Machine-learning estimates, not calculations

## zinc-blende GaAs, Cu_Ga-Mg_Ga pair
ML-HSE06 results
remark: shallow levels aren't counted
transition level below conduction band (-2/-3): 0.49 eV

## polar orthorhombic HfO2, Sn_Hf-Sn_Hf complex
ML-HSE06 results
energy released by the reaction Sn_Hf(-2) + Sn_Hf(0) → Sn_Hf–Sn_Hf(-2): 0.23 eV

## crystalline InGaZnO4, with Ga and Zn ordered in rows, Fe_i defect next to a single O vacancy
ML-predicted HSE06 results
neutral binding energy: 0.67 eV

## 4H-SiC, Si-site Re with an adjacent Si vacancy in charge state -1
estimated r2SCAN results
energy barrier for diffusion (excluding formation): 3.99 eV

## α-quartz GeO2 in P3121, complex of the Nb-on-Ge substitution and In substituting for Ge at nearest-neighbour separation
ML-estimated HSE06 results
defect-pair binding energy for In_Ge(+1) + Nb_Ge(+1) → In_Ge–Nb_Ge(+2): -0.08 eV

## wurtzite AlN, 1NN complex of an extra Fe atom between lattice sites with the Ta-on-Al substitution
ML-predicted HSE06 results
remark: shallow levels aren't counted
transition level for +3/+2 relative to the VBM: 1.89 eV

## zinc-blende SiGe in F-43m, Pd on the Si sublattice in the first coordination shell of P at a site normally held by Ge, an ordered alloy
ML-HSE06 results
remark: shallow levels aren't counted
+1/0 charge-state transition energy above the VBM: 0.21 eV

## bulk hexagonal BN, F_i-Li_i pair
ML-predicted HSE06 results
binding energy with the Fermi level at the valence band's top: -0.63 eV

## wurtzite GaN, nearest-neighbour configuration of the N_i defect and an extra F atom between lattice sites
ML-predicted HSE06 results
binding energy, neutral complex from neutral partners: 2.4 eV

## diamond cubic Si in Fd-3m, Pd on Si's site next to interstitial vanadium (V, which isn't a vacancy)
estimated HSE06 hybrid DFT results
remark: shallow levels aren't counted
E(2+/+) - E_VBM: 0.04 eV

## GaSb in F-43m, Sr_Ga bound to a nearest-neighbour Ga vacancy in the -2 charge state, zinc-blende
ML-predicted r2SCAN results
migration enthalpy: 2.18 eV

## α-quartz SiO2, Sn occupying one Si site adjacent to Sn substituting for Si
ML-HSE06 results
association energy for Sn_Si(0) + Sn_Si(0) → Sn_Si–Sn_Si(0): -0.15 eV

## bixbyite In2O3, Mo on the In site beside a B_In substitution
ML-predicted HSE06 results
fixed-charge binding energy for B_In(0) + Mo_In(+1) → B_In–Mo_In(+1): 0.33 eV

## fcc Ir, Li_Ir-V_Ir pair
surrogate r2SCAN results
migration enthalpy: 2.04 eV

## monoclinic Ga2O3, complex of Fe substituting for Ga and Nb at a site normally held by Ga at nearest-neighbour separation
ML-HSE06 results
remark: shallow levels aren't counted
0/-1 thermodynamic level (from VBM): 4.01 eV

## diamond (C), Si_C-K_i pair
ML-estimated HSE06 results
binding energy (positive if they attract) (between neutral defects): -0.19 eV

## monoclinic ZrO2, Mn interstitial beside a K interstitial
ML-estimated HSE06 results
binding energy in the neutral charge state: 1.03 eV

## alpha-SnO in P4/nmm, 1NN complex of a single As atom replacing O with F at an interstitial site
surrogate HSE06 results
binding energy (positive if they attract) (between neutral defects): 0.9 eV

## HfZrO4 in Pc, nearest-neighbour pair of an empty Hf lattice site and the Y_Hf substitutional defect, an ordered alloy
ML-predicted HSE06 results
binding energy for Y_Hf(-1) + v_Hf(-2) → Y_Hf–v_Hf(-3): 0.05 eV

## zinc-blende BAs, interstitial N in the 0 charge state
ML-HSE06 results
migration energy: 1.57 eV

## ZrSiO4 in I41/amd, one Mg atom in place of a host Si atom and Cd at a site normally held by Zr on neighbouring sites
estimated HSE06 results
remark: shallow levels aren't counted
transition level above valence band (-2/-3): 2.33 eV

## cubic CaF2, Al_Ca-Sn_Ca complex
ML-predicted HSE06 results
fixed-charge binding energy for Al_Ca(+1) + Sn_Ca(-2) → Al_Ca–Sn_Ca(-1): 1.57 eV

## germanium, Sn on Ge's site next to interstitial Ge
ML-estimated HSE06 results
neutral binding energy: 0.07 eV

## Y2O3, diffusing Mn interstitials with charge +1, bixbyite
ML-estimated r2SCAN results
hopping barrier for long-range diffusion: 0.76 eV

## ZnS in F-43m, migration of interstitial Pd, zinc-blende, charge +2
ML-predicted HSE06 results
migration barrier: 0.79 eV

## fluorite CeO2, rhenium on the cerium site next to an extra, interstitial chlorine atom
estimated HSE06 results
remark: shallow levels aren't counted
+2/+1 transition level relative to the CBM (downward): 0.92 eV

## α-Al2O3, C on Al's site next to interstitial F
surrogate HSE06 results
remark: shallow levels aren't counted
CBM-referenced depth of ε(-2/-4): 1.37 eV

## bulk 2H-MoS2, complex of Li on the Mo site and a H atom at an interstitial site
surrogate HSE06 results
remark: shallow levels aren't counted
0/-1 ionization level above the VBM: 0.31 eV

## ZnTe in F-43m, Ti migration by the vacancy mechanism, zinc-blende, on Zn's site, paired with a vacancy of Zn, charge -3
surrogate HSE06 results
migration barrier: 1.58 eV

## hafnon, HfSiO4, As on the O site paired with a O vacancy carrying total charge +1
ML-estimated HSE06 results
rate-limiting migration barrier: 2.92 eV

## rhombohedral perovskite LaAlO3, Nb replacing a La atom beside a Ba atom occupying an Al site
ML-estimated HSE06 results
pair binding energy (Ba_Al(-1) + Nb_La(+1) → Ba_Al–Nb_La(0)): 0.77 eV

## rutile TiO2, Na_Ti-Y_Ti complex
estimated HSE06 results
pair binding energy (Na_Ti(-1) + Y_Ti(0) → Na_Ti–Y_Ti(-1)): 0.38 eV